Estimated by a model fitted to DFT

Hf0.5Zr0.5O2 in hafnia's polar orthorhombic form, with Hf and Zr in alternate (001) planes, nearest-neighbour pair of the Al-on-Hf substitution and P at a site normally held by O by ML-estimated HSE06 -> binding energy of the complex formed via Al_Hf(-1) + P_O(+5) → Al_Hf–P_O(+4) 3.21 eV
c-In2O3, complex of substitutional Ca on the In site and a vacant O site at nearest-neighbour separation by ML-estimated HSE06 -> binding energy of the pair in charge state +2 0.47 eV
diamond (C), one Ge atom in place of a host C atom as a nearest neighbour of one Co atom in an interstitial position by ML-HSE06 -> pair binding energy (Ge_C(0) + Co_i(-1) → Ge_C–Co_i(-1)) 0.69 eV
alpha-quartz SiO2, Ca on Si's site next to I on O's site by ML-estimated HSE06 -> binding energy for Ca_Si(-2) + I_O(+1) → Ca_Si–I_O(-1) 3.36 eV
2H-WS2, Hf on the W site next to Mn in place of one W atom by ML-HSE06 -> binding energy with the Fermi level at the conduction band's bottom -0.47 eV
rutile SnO2 in P42/mnm, nearest-neighbor pair of F on the O site and a Cu atom occupying a Sn site by ML-estimated HSE06 -> binding energy for Cu_Sn(-2) + F_O(+1) → Cu_Sn–F_O(-1) 1.65 eV
β-Si3N4, one Mn atom in place of a host Si atom immediately neighbouring a single Ta atom replacing Si by ML-estimated HSE06 -> energy released by the reaction Mn_Si(-1) + Ta_Si(+1) → Mn_Si–Ta_Si(0) 1.13 eV
diamond cubic Si, 1NN complex of a single H interstitial with the Cr_i defect by ML-HSE06 -> reaction energy gain for Cr_i(+1) + H_i(-1) → Cr_i–H_i(0) 1.61 eV
anatase TiO2, 1NN complex of the K interstitial with F at a site normally held by O by ML-predicted HSE06 -> binding energy for all-neutral constituents -0.09 eV
θ-Al2O3, fluorine atom occupying an oxygen site paired with a Sn_Al substitution by estimated HSE06 -> binding energy in the neutral charge state 3.09 eV
bixbyite Y2O3, Ge_Y-S_O pair by surrogate HSE06 -> energy released by the reaction Ge_Y(-3) + S_O(0) → Ge_Y–S_O(-3) 1.26 eV
β-Ga2O3, N_O substitutional defect with the Sn-on-Ga substitution as its nearest neighbour by ML-predicted HSE06 -> binding energy in the neutral charge state 2.48 eV